Estimates for ideal, clean interfaces

Compound & Method & Remark & Work of separation [J/m2] \\
\hline
P213 PtAl(110) on P212121 Ag2GeO3(001) & ML-estimated r²SCAN+rVV10 & this method failed a lab check: work of separation & 2.87 \\
CuPd (110)–cubic perovskite-structured SrVO₃ (110) interface & ML-estimated r²SCAN+rVV10 & this method has passed no lab check, and failed one on pairs that react & 1.29 \\
CuAu(101) on Si3N4(0001) (β-silicon nitride structure) & ML-estimated r²SCAN+rVV10 & this method failed its lab check & 1.31 \\
barium titanate (010) [Amm2]/thorium oxysulfide (001) [P4/nmm] & ML-estimated r²SCAN+rVV10 & - & 1.11 \\
Fm-3m Rh(110) on I-42d SiO2(110) & ML-estimated r²SCAN+rVV10 & this method failed a lab check: work of separation & 1.97 \\
titanium dioxide (100) [P4₂/mnm]/RuAl₂ (111) [Fddd] & ML-estimated r²SCAN+rVV10 & - & 1.62 \\
I4/mmm ZrH2(101) on I4/mmm Tb2O2Te(103) & ML-estimated r²SCAN+rVV10 & this method failed a lab check: work of separation & 1.25 \\
Y₄C₅ (010) [Pbam]/zirconium (0001) [P6₃/mmc] & ML-estimated r²SCAN+rVV10 & - & 3.63 \\
neodymium aluminate (101̄4) [R3̄c]/Sr₃BiN (110) [Pm3̄m] & ML-estimated r²SCAN+rVV10 & - & 0.92 \\
F-43m AlSb(100) on I4/mmm Ba2ZnN2(101) & ML-estimated r²SCAN+rVV10 & - & 0.72 \\
NbAu₂ (101̄0) [P6/mmm]/TiRe (100) [Pm3̄m] & ML-estimated r²SCAN+rVV10 & - & 6.32 \\
Cmcm NbB(111) on Pm-3m ZrRu(100) & ML-estimated r²SCAN+rVV10 & - & 5.2 \\
titanium (0001)–W-terminated CuAl2-structured ditungsten boride (001) interface & ML-estimated r²SCAN+rVV10 & this method has passed no lab check, and failed one on pairs that react & 5.64 \\
Pt₃Sn (111)–Sn-terminated 211 MAX-structured zirconium tin carbide (0001) interface & ML-estimated r²SCAN+rVV10 & this method has passed no lab check, and failed one on pairs that react & 2.75 \\
diplatinum silicide (100) [I4/mmm]/platinum digermanide (101) [Pnnm] & ML-estimated r²SCAN+rVV10 & - & 2.35 \\
tin (100)–N-terminated tantalum nitride (101̄2) (tungsten carbide type) interface & ML-estimated r²SCAN+rVV10 & this method has passed no lab check, and failed one on pairs that react & 1.24 \\
Co₂FeAl (110) [Fm3̄m]/SrAu₂O₄ (110) [I4₁/a] & ML-estimated r²SCAN+rVV10 & this method failed a lab check: work of separation & 3.52 \\
gold (001)–rock salt-structured titanium carbide (110) interface & ML-estimated r²SCAN+rVV10 & this method has passed no lab check, and failed one on pairs that react & 2.86 \\
ruthenium (0001)–CuAl2-structured ditantalum silicide (101) interface & ML-estimated r²SCAN+rVV10 & this method has passed no lab check, and failed one on pairs that react & 5.14 \\
Nb₃S₄ (112̄0) [P6₃/m]/Zr₂InN (0001) [P6₃/mmc] & ML-estimated r²SCAN+rVV10 & - & 2.82 \\
magnesium germanium nitride (010) [Pna2₁]/Ge₂ON₂ (110) [Cmc2₁] & ML-estimated r²SCAN+rVV10 & - & 3.56 \\
magnesium (0001)–YB-terminated aluminium diboride-structured yttrium diboride (112̄1) interface & ML-estimated r²SCAN+rVV10 & this method has passed no lab check, and failed one on pairs that react & 1.76 \\
YGa₂ (0001) [P6/mmm]/molybdenum mononitride (112̄0) [P6₃mc] & ML-estimated r²SCAN+rVV10 & - & 3.14 \\
YPd₃ (111) [Pm3̄m]/HZO (001) [P2₁] [ferroelectric hafnia (100)] & ML-estimated r²SCAN+rVV10 & this method failed a lab check: work of separation & 1.67 \\